Machine-learning estimates, not calculations

surrogate r2SCAN+rVV10 run on Fm-3m Ag(100)/Fd-3m CoCr2O4(110) (remark: this method failed a lab check: work of separation) finished: work of separation (WoS) = 1.33 J/m2
surrogate r2SCAN+rVV10 run on P4/nmm ZrSiSe(001)/Pa-3 CuS2(100) finished: work of separation (WoS) = 0.29 J/m2
surrogate r2SCAN+rVV10 run on P6/mmm LaCu2(10-10)/Pm-3m NiAl(110) finished: work of separation (WoS) = 2.73 J/m2
surrogate r2SCAN+rVV10 run on I4/mmm Gd2BiO2(001)/Pnma TiB(001) finished: work of separation (WoS) = 2.9 J/m2
surrogate r2SCAN+rVV10 run on Pm-3n Mo3Si(110)/P3221 SiO2(10-11) (remark: this method failed a lab check: work of separation) finished: work of separation (WoS) = 3.21 J/m2
surrogate r2SCAN+rVV10 run on Pm-3m CoGa(110)/Fm-3m Ag(111) finished: work of separation (WoS) = 2.37 J/m2
surrogate r2SCAN+rVV10 run on I4/mmm BaO2(110)/F-43m InAs(111)A finished: work of separation (WoS) = 0.56 J/m2
surrogate r2SCAN+rVV10 run on film of CoAl(110) on ZnTiO3(0001) (remark: this method failed a lab check: a work of adhesion's change between two substrates) finished: interfacial cleavage energy = 1.07 J/m2
surrogate r2SCAN+rVV10 run on Cmcm TiSi2(010)/P212121 BaSiO3(001) (remark: this method failed a lab check: work of separation) finished: work of separation (WoS) = 1.01 J/m2
surrogate r2SCAN+rVV10 run on Fm-3m PbSe(100) on R-3m LaCuO2(01-12) finished: work of separation (WoS) = 0.63 J/m2
surrogate r2SCAN+rVV10 run on Fddd BaAu2P4(001)/Cmc21 Bi2SiO5(110) finished: work of separation (WoS) = 0.6 J/m2
surrogate r2SCAN+rVV10 run on I4/m Ti5Se4(100)/I4/mmm Sr4P2O(001) (remark: this method failed a lab check: work of separation) finished: work of separation (WoS) = 0.6 J/m2
surrogate r2SCAN+rVV10 run on film of Sr(001) on LaOBr(001) (remark: this method failed a lab check: a work of adhesion's change between two substrates) finished: interfacial cleavage energy = 0.37 J/m2
surrogate r2SCAN+rVV10 run on Pnma BaCO3(001)/P63/mmc LiO(0001) finished: work of separation (WoS) = 1.41 J/m2